Neither calculated nor measured, every value below is a machine-learned model's estimate of what the named method would find. Some random noise has been added.

Our surrogate r2SCAN+rVV10 estimate of the work of separation after relaxation for the Ru(0001)-on-B-terminated ZrB₂(0001) interface carrying N impurities at 7.7e14 cm⁻² (remark: this method has passed no lab check, and failed one on pairs that react) is 3.05 J/m2.
For a defect pair of Ba on a lattice site and an interstitial C atom in Si, the binding energy for neutral pair from neutral constituents (positive if bound) at the surrogate HSE06 level of theory is about 1.91 eV.
The surrogate HSE06 number for the interstitial binding energy (relative to the existing neutral cluster and a distant neutral interstitial, positive if bound) of interstitial Cl attached to a cluster of four Bi substituted next to a vacancy in Ge is 0.7 eV.
With surrogate HSE06, the association energy for neutral pair from neutral constituents (isolated defects minus complex) for a Si_{Ga}-Co_{In} pair in CuAu-type GaInAs2 (ordered alloy) is about 0.17 eV.
Going by surrogate HSE06, the Eb (neutral defects, positive if bound) for a defect pair of B on the Ce site and H on the O site in ceria (CeO₂) should be about 0.61 eV.
Surrogate HSE06 puts the association energy for neutral defects (positive = bound) for As on Si's site next to interstitial Hf in zinc-blende SiGe (F-43m, an ordered alloy) at 0.5 eV.
